1. CsLuMo2O8 in P-3m1: ML-r2SCAN + spin-orbit coupling spin-splitting parameter α of the conduction band 0.000 eV Å
2. SrAlSbO5 in C2/c, No. 15: ML-r2SCAN + spin-orbit coupling spin-splitting parameter α of the conduction band 0.000 eV Å
3. K2TlBiF6 in Fm-3m, No. 225: ML-r2SCAN + spin-orbit coupling spin-splitting parameter α of the conduction band 0.000 eV Å
4. Al4ZnAgF15 in P2, No. 3: ML-r2SCAN + spin-orbit coupling spin-splitting parameter α of the conduction band 0.047 eV Å
5. Nb3TeBr7 in P3m1, No. 156: ML-r2SCAN + spin-orbit coupling spin-splitting parameter α of the conduction band 0.063 eV Å
6. Li2ThP2 in P-3m1, No. 164: ML-r2SCAN + spin-orbit coupling spin-splitting parameter α of the conduction band 0.000 eV Å
7. K3La2BiS6 in C2/m, No. 12: ML-r2SCAN + spin-orbit coupling spin-splitting parameter α of the conduction band 0.000 eV Å
8. Mo10H14B2Cl4N2O4Pt in P-1, No. 2: ML-r2SCAN + spin-orbit coupling spin-splitting parameter α of the conduction band 0.000 eV Å
9. Cs3TlI4 in I4/mmm, No. 139: ML-r2SCAN + spin-orbit coupling spin-splitting parameter α of the conduction band 0.000 eV Å
10. lithium hexafluoroarsenate in R-3, No. 148: ML-r2SCAN + spin-orbit coupling spin-splitting parameter α of the conduction band 0.000 eV Å
11. V2Nb3I9 in C2/m: ML-r2SCAN + spin-orbit coupling spin-splitting parameter α of the conduction band 0.000 eV Å
12. CsSeBr2 in C2, No. 5: ML-r2SCAN + spin-orbit coupling spin-splitting parameter α of the conduction band 0.145 eV Å
13. CsSr4P3 in P4/mmm, No. 123: ML-r2SCAN + spin-orbit coupling spin-splitting parameter α of the conduction band 0.000 eV Å
14. MgCd2(NbO4)2 in P-1: ML-r2SCAN + spin-orbit coupling spin-splitting parameter α of the conduction band 0.000 eV Å
15. NaUO2(BO3) in P2_1/c, No. 14: ML-r2SCAN + spin-orbit coupling spin-splitting parameter α of the conduction band 0.000 eV Å
16. KAg3Zn4F12 in Im-3, No. 204: ML-r2SCAN + spin-orbit coupling spin-splitting parameter α of the conduction band 0.000 eV Å